To the reader: each result here is what a machine-learned model estimates the named functional would give, not a calculation or measurement. Some random noise has been added.

In the surrogate r2SCAN description of the Nb_i defect sitting between the IrGe film and the Si(111) surface (remark: an idealized interface), the dopant segregation energy (positive if the dopant prefers the semiconductor interior to every interface site) is about -2.2 eV.
For substitutional Zn at the junction of Cu3Se2 (relaxed from COD 9009856) and Si(001) (remark: an idealized interface), surrogate r2SCAN gives the dopant segregation energy as -1.3 eV.
Surrogate r2SCAN predicts the dopant segregation energy (positive if the dopant prefers the semiconductor interior to every interface site) for the Ru_i defect at the interface that SiGe(110) forms with Ga (remark: an idealized interface) to be -2.6 eV.
For one vanadium atom in an interstitial position at the interface of CaAl2 on Si(001) (remark: an idealized interface), we find the surrogate r2SCAN interfacial segregation energy (energy at the preferred interface site, taking the semiconductor interior as zero) to be -0.9 eV.
The value we adopt for the surrogate r2SCAN interfacial dopant segregation energy of a substitutional C atom at the Pt3In/Si(110) interface (remark: an idealized interface) is -1.20 eV.
Method: surrogate r2SCAN; property: segregation energy; structure: a substitutional N atom at the junction of TiC and Si(111) (remark: an idealized interface); value: -3.1 eV.
Property: interface segregation energy (referenced to the dopant inside the semiconductor, negative if the best interface site attracts it); system: Cd on Si(110) with one C atom in an interstitial position at the interface (remark: an idealized interface); surrogate r2SCAN value: about -0.9 eV.
Surrogate r2SCAN interface segregation energy for interstitial O located at the Si(001)/Sc boundary (remark: an idealized interface): -3.6 eV.
Surrogate r2SCAN | the Pt3Si/SiGe(001) heterointerface hosting a single N interstitial (remark: an idealized interface) | interface segregation energy (lowest-energy interface site minus semiconductor bulk site) | -2.4 eV
Note on the Si_Ge substitutional defect at the amorphous SiO2/Ge(001) interface (remark: an idealized interface; a learned potential made the glass): segregation energy with surrogate r2SCAN is -2.04 eV.
The segregation energy (final minus initial energy as the dopant leaves the semiconductor interior for the best interface site) for the Zn_i defect at the amorphous Zr0.9Al0.1O1.95/Si(001) interface (remark: an idealized interface; a learned potential made the glass), according to surrogate r2SCAN, is -1.1 eV.
Going by surrogate r2SCAN, the segregation energy (minimum dopant energy over interface sites minus its energy within the semiconductor) for B substituting for Si at the buried interface of amorphous Mg0.8Al0.2O1.1-covered Si(001) (remark: an idealized interface; a learned potential made the glass) should be -0.8 eV.
For the dopant segregation energy (best interface site relative to the semiconductor interior, negative if the interface is preferred) of the Fe3Si (D03)/Si(111) interface with interstitial Ag (remark: an idealized interface), surrogate r2SCAN yields -2.1 eV.
In the case of the YGe/Si(001) heterointerface hosting As on a host lattice site (remark: an idealized interface), the bulk-to-interface segregation energy from surrogate r2SCAN is about -1.0 eV.
We consider a substitutional S atom at the amorphous Al2O3/Si3Ge(001) interface (remark: an idealized interface; a learned potential made the glass), for which the surrogate r2SCAN interfacial dopant segregation energy is about -1.8 eV.
